Estimates, from a fitted model

For each compound: ML-estimated energy of formation [eV/atom]; ML-estimated room-temperature thermal conductivity [W/mK]; ML-estimated bulk modulus [GPa]; ML-estimated Debye temperature [kelvin]
W2Ti: -0.02 54 240 363
ZnGeO3: -1.94 7.2 200 491
CsS2: -0.86 0.77 12 132
Ga5Au4: -0.20 36.8 100 193
SnLi2F6: -2.99 4.48 46 413
Ga4C3: 0.16 10.3 140 522
P9H2Bi3O28: -2.12 1.81 53 378
Li4Yb2Se5: -1.69 1.95 47 253